Read every value below as a machine-learned estimate of what the stated method would give, not as a calculation or measurement. Some random noise has been added.

The ML-predicted DFT-HSE06 result for the binding energy for neutral pair from neutral constituents (energy released on pairing) of the Au interstitial adjacent to a Sb-for-S substitution in 2H-WS₂ is 0.3 eV.
The ML-predicted r²SCAN+rVV10 data give the work of separation (relaxed separated slabs minus the joined interface, per unit area, with the impurity on its preferred side) for a film of TiAl(101) on LiCl(110) with 11.9 atoms of Mn per square nanometre at the interface (remark: this method failed a lab check: a work of adhesion's change between two substrates) as 0.8 J/m².
Based on ML-predicted DFT-r2SCAN, the film-substrate work of separation (including relaxation, with the impurity remaining on the surface where it is more stable) for the Au(111)/RuO2(101) interface after the addition of C at 13.4 atoms per nm² (remark: not checked against measurements) is estimated at about 0.54 J/m².
Estimated segregation energy (negative when the best interface site is more stable than a site inside the semiconductor) for the Cl_i defect placed at the a-Sc0.9Hf0.1O1.55-on-Si(100) interface (remark: an idealized interface; a learned potential made the glass) (ML-predicted DFT-r2SCAN): -6.7 eV.
